# Predictions of a model fitted to DFT for possibly hypothetical materials (not first-principles results)

ML-r2SCAN with HSE06 band edges run on Mo3Ge/AlN(0001) contact (remark: this method failed a lab check) finished: electron Schottky barrier = 2.35 eV
ML-r2SCAN meta-GGA run on MgSe [P6_3mc], temp. 300 K finished: isotope-pure lattice thermal conductivity (LTC) = 25.8 W/m·K
ML-r2SCAN meta-GGA run on Nb5Fe27Ge6As6 [P4/mmm] finished: bulk resistivity at room temperature = 81 uOhm cm
ML-r2SCAN+rVV10 run on CuAlTe2(110) [I-42d] grown on TlF(100) [Pbcm] (remark: this method failed a lab check) finished: work of interfacial separation = 0.19 J m-2
ML-r2SCAN+rVV10 run on PbSe(110) [Fm-3m] grown on TiAl(001) [P4/mmm] (remark: this method failed a lab check) finished: work of interfacial separation = 2.95 J m-2
ML-r2SCAN+rVV10 with HSE06 band edges run on Nb2CS2 contact to 1L-PdSe2 (remark: this method failed a lab check) finished: electron Schottky barrier = 1.73 eV
ML-r2SCAN+D3 run on non-crystalline Ge8As24Se8S60 (at.%) (remark: a learned potential made the glass) finished: formation energy = -0.10 eV per atom
ML-r2SCAN meta-GGA run on Hf6Zr2InPt3 [Pmc21], (010) surface finished: surface formation energy = 1.89 J m-2
ML-r2SCAN+rVV10 run on I4/mmm CsAuCl3(112) on Fd-3m C(110) (remark: this method failed a lab check) finished: work of interfacial separation = 0.94 J m-2
ML-DD-RSH-CAM run on CuS2Y [Pnma], Ca substitutional on Y (remark: further charges may be stable) finished: (-/0) charge transition level above the VBM = 0.28 eV
ML-r2SCAN+U and HSE06 run on CaNbF5·2H2O [Imma] finished: electronic part of the relative permittivity (εel) = 2.17
ML-r2SCAN+rVV10 with HSE06 band edges run on P21/m NbSe3(10-1) on I-4 BPO4(100) (remark: this method failed a lab check) finished: electron Schottky barrier = 2.51 eV
ML-r2SCAN meta-GGA run on CdGeHgO4 [Cmcm] finished: formation energy = -1.28 eV per atom
ML-HSE06 hybrid DFT run on O6Sb2Sr3(0 1 -1) surface [P-1], from the bulk band edges finished: ionization energy = 5.03 eV
ML-r2SCAN meta-GGA run on CaGeSr(1 0 1) surface [Pnma], from the bulk band edges finished: ionization energy = 2.88 eV
ML-r2SCAN+rVV10 run on non-crystalline (WO3)0.701(MgO)0.268(P2O5)0.031 (remark: a learned potential made the glass) finished: Young's modulus (Y) = 44.8 GPa
ML-r2SCAN with HSE06 band edges run on V2H/AlGaAs2(110) contact (remark: this method failed a lab check) finished: electron Schottky barrier = 0.70 eV
ML-r2SCAN meta-GGA run on AsO7TlZn3 [Cm] (remark: without LO-TO splitting) finished: maximum zone-center phonon frequency (no LO-TO splitting) = 819 1/cm
ML-r2SCAN meta-GGA run on Ba3CuO6Pt [C2/c] finished: predicted electronic band gap = 1.34 eV
ML-r2SCAN+rVV10 run on monolayer GeS on ZrSiTe finished: unrelaxed interfacial cleavage energy = 0.29 J m-2
ML-r2SCAN+rVV10 run on Co3Sb8Th4 [P-42m] finished: modulus of elasticity in shear = 48.3 GPa
ML-r2SCAN meta-GGA run on Co2Mg2Mn5O16 [P4_2/mnm] finished: clamped-ion permittivity ε∞ computed with the r2SCAN functional = 8.3
ML-r2SCAN meta-GGA run on MgPd4Pm6 [P-6m2] finished: formation energy = -0.65 eV per atom
ML-r2SCAN+rVV10 run on HLa [Fm-3m] finished: unscreened plasma frequency = 4.78 eV